Rough figures, taken from calculations and perturbed at random

Q: What does approximate HSE give for a C–Be defect pair (C_O–Be_Ga) in monoclinic gallium oxide (remark: Be_Ga–C_O(+5) has rearranged away from the named sites; Be_Ga–C_O(+5) may not be converged)?
A: The binding energy of the complex (Fermi level in the middle of the gap, positive = bound) is 1.9 eV.

Q: What does approximate HSE give for Cl on C's site next to P on C's site in 4H-SiC in P63mc?
A: The binding energy of the complex ((Cl_C-P_C)^2+ from Cl_C^+ + P_C^+, positive = bound) is -0.6 eV.

Task: estimate the approximate HSE result for a C–C defect pair (C_Ge–C_Ge) in germanium (Ge).
Answer: binding energy of the complex ((C_Ge-C_Ge)^3- from C_Ge^0 + C_Ge^0 + 3 e⁻, positive = bound) -1.18 eV

Task: estimate the approximate HSE result for an Y–Cl defect pair (Y_Al–Cl_O) in α-alumina in R-3c, no. 167 (remark: the host may rearrange around Cl_O–Y_Al(-1)).
Answer: (+/-) transition level above the valence band 7.67 eV

Task: estimate the approximate r²SCAN result for vacancy-assisted diffusion of substitutional S on O sites in tin monoxide (SnO) in P4/nmm, no. 129 (tetragonal, q = +2).
Answer: energy barrier for migration within the (0 0 1) plane 0.26 eV

Q: What does approximate HSE give for a C–C defect pair (C_N–C_N) in aluminum nitride (AlN) (remark: C_N–C_N(+4) may not be converged)?
A: The binding energy of the complex ((C_N-C_N)^4+ from C_N^+ + C_N^3+, positive = bound) is 3.8 eV.

Task: estimate the approximate HSE result for a Nb–N defect pair (Nb_Zr–N_O) in m-zirconia.
Answer: binding energy of the complex ((N_O-Nb_Zr)^- from N_O^- + Nb_Zr^0, positive = bound) 0.08 eV

Q: What does approximate HSE give for a C–Sn defect pair (C_i–Sn_Si) in silicon (Si)?
A: The binding energy of the complex (Fermi level at the valence band maximum, positive = bound) is 0.46 eV.

Task: estimate the approximate HSE result for a vacancy–S defect pair (V_Ga–S_As) in gallium arsenide (GaAs) (remark: v_Ga can rearrange into a lower defect).
Answer: binding energy of the complex (Fermi level in the middle of the gap, positive = bound) 1.52 eV

Task: estimate the approximate HSE result for Cl on O's site next to S on O's site in wurtzite ZnO in P63mc.
Answer: binding energy of the complex (Fermi level at the conduction band minimum, positive = bound) -0.06 eV

Task: estimate the approximate r²SCAN result for Ga migration by the interstitial mechanism in SiO2 in P3221 (α-quartz, charge +3).
Answer: energy barrier for migration along [0 0 1] 0.03 eV

Task: estimate the approximate HSE result for a H–O defect pair (H_i–O_N) in sinoite (disilicon dinitride oxide) (remark: O_N–H_i(+2) is lower with its parts further apart).
Answer: (2+/0) transition level above the valence band 1.91 eV

Q: What does approximate HSE give for Al on Y's site next to Si on Y's site in cubic Y2O3 in Ia-3?
A: The (2+/+) double donor level below the conduction band is 5.01 eV.

Task: estimate the approximate r²SCAN result for Mg migration by the interstitial mechanism in YOF in R-3m (rhombohedral, charge +2) (remark: The lowest form's or the saddle's largest moves, in the smaller cell and then in HSE06, add up to over 0.8 Å, so HSE06's value is less sure).
Answer: 3D migration barrier 3.67 eV

Q: What does approximate HSE give for an O–O defect pair (O_i–O_i) in β-silicon nitride (remark: O_i–O_i can rearrange into a lower defect; the host may rearrange around O_i(-2))?
A: The binding energy of the complex ((O_i-O_i)^2- from O_i^2- + O_i^0, positive = bound) is 2 eV.

Q: What does approximate HSE give for an In dopant on a Sn site (In_Sn) in rutile tin dioxide?
A: The (0/-) acceptor level above the valence band is 0.18 eV.